Estimated by a model fitted to DFT

## interface between Pt3Sn(111) and Ta-terminated tungsten carbide-type TaN(10−12)
surrogate r²SCAN+rVV10 results
remark: this method has passed no lab check, and failed one on pairs that react
work of separation: 4.46 J/m²

## cubic LaCd(110)/orthorhombic BaAu2P4(001) interface
surrogate r²SCAN+rVV10 results
remark: this method failed a lab check: work of separation
work of separation: 2.23 J/m²

## R-3m Y2C(0001) on P-3m1 Nd2O2Se(0001)
surrogate r²SCAN+rVV10 results
remark: this method failed a lab check: work of separation
work of separation: 1.55 J/m²

## interface between V(110) and RuB2(210)
surrogate r²SCAN+rVV10 results
remark: this method has passed no lab check, and failed one on pairs that react
work of separation: 5.3 J/m²

## Pm-3m Sr3SnO(100) on R-3c InF3(10-14)
surrogate r²SCAN+rVV10 results
remark: this method failed a lab check: work of separation
work of separation: 3.01 J/m²

## P63/mmc Nd(0001) on R-3m GaGeTe(0001)
surrogate r²SCAN+rVV10 results
remark: this method failed a lab check: work of separation
work of separation: 1.1 J/m²

## Fm-3m Co2MnSi(110) on Fm-3m Ag(100)
surrogate r²SCAN+rVV10 results
work of separation: 2.66 J/m²

## orthorhombic Cu3Al(100)/trigonal Ba5Ta4O15(0001) interface
surrogate r²SCAN+rVV10 results
remark: this method failed a lab check: work of separation
work of separation: 0.46 J/m²

## interface between Hf(0001) and InTaO4(−111)
surrogate r²SCAN+rVV10 results
remark: this method failed a lab check: a work of adhesion's change between two substrates
work of separation: 3.32 J/m²

## orthorhombic Ag5SbS4(010)/monoclinic LaTaO4(100) interface
surrogate r²SCAN+rVV10 results
work of separation: 0.49 J/m²

## interface between Sr(001) and LaPO4(010)
surrogate r²SCAN+rVV10 results
remark: this method failed a lab check: a work of adhesion's change between two substrates
work of separation: 0.64 J/m²

## interface between Al3Sc(111) and B-terminated YB2(0001)
surrogate r²SCAN+rVV10 results
remark: this method has passed no lab check, and failed one on pairs that react
work of separation: 4.34 J/m²

## tetragonal TiAl(101)/tetragonal Pt3Ge(101) interface
surrogate r²SCAN+rVV10 results
work of separation: 4.38 J/m²

## cubic Al(110)/cubic GaAs(111)B interface
surrogate r²SCAN+rVV10 results
remark: this method failed a lab check: work of separation
work of separation: 1.55 J/m²

## I-42d CuAlS2(110) on P42/nmc HfO2(100)
surrogate r²SCAN+rVV10 results
work of separation: 1.88 J/m²

## Cmcm CrB(010) on Im-3m K(100)
surrogate r²SCAN+rVV10 results
work of separation: 1.21 J/m²

## cubic LaRu2(110)/tetragonal PbTiO3(100) interface
surrogate r²SCAN+rVV10 results
remark: this method failed a lab check: work of separation
work of separation: 2.16 J/m²

## hexagonal TiSe(10-10)/cubic ZnAl2S4(110) interface
surrogate r²SCAN+rVV10 results
remark: this method failed a lab check: work of separation
work of separation: 0.91 J/m²

## Pm-3n Nb3Te(110) on Fd-3m Mg2GeO4(110)
surrogate r²SCAN+rVV10 results
remark: this method failed a lab check: work of separation
work of separation: 2.59 J/m²

## tetragonal Cr5B3(112)/orthorhombic ZnSiN2(100) interface
surrogate r²SCAN+rVV10 results
remark: this method failed a lab check: work of separation
work of separation: 2.78 J/m²

## P-6m2 WC(10-10) on Fd-3m YRh2(111)
surrogate r²SCAN+rVV10 results
work of separation: 3.94 J/m²

## cubic Li2Te(110)/tetragonal BaTiO3(110) interface
surrogate r²SCAN+rVV10 results
work of separation: 0.83 J/m²

## cubic AcH2(111)/hexagonal LaCu2(10-11) interface
surrogate r²SCAN+rVV10 results
work of separation: 1.37 J/m²

## tetragonal MnGa(001)/orthorhombic Pd3S(001) interface
surrogate r²SCAN+rVV10 results
work of separation: 3.5 J/m²

## interface between V(110) and KCl(001)
surrogate r²SCAN+rVV10 results
remark: this method failed a lab check: a work of adhesion's change between two substrates
work of separation: 0.43 J/m²

## P4/mmm FePt(100) on Fm-3m CeO2(110)
surrogate r²SCAN+rVV10 results
remark: this method failed a lab check: work of separation
work of separation: 2.8 J/m²

## P63/mmc TiSe(10-10) on Fm-3m SrO(100)
surrogate r²SCAN+rVV10 results
remark: this method failed a lab check: work of separation
work of separation: 0.29 J/m²

## monoclinic TaSe3(001)/cubic LaSb(100) interface
surrogate r²SCAN+rVV10 results
work of separation: 0.72 J/m²

## cubic MgAu(100)/orthorhombic LiC(011) interface
surrogate r²SCAN+rVV10 results
remark: this method failed a lab check: work of separation
work of separation: 1.08 J/m²

## orthorhombic LaYO3(110)/cubic CsAu(110) interface
surrogate r²SCAN+rVV10 results
work of separation: 0.72 J/m²

## interface between Ru(0001) and B-terminated MgB2(10−14)
surrogate r²SCAN+rVV10 results
remark: this method has passed no lab check, and failed one on pairs that react
work of separation: 3.71 J/m²

## cubic Ti2C(111)/rhombohedral HgIn(01-12) interface
surrogate r²SCAN+rVV10 results
work of separation: 2.93 J/m²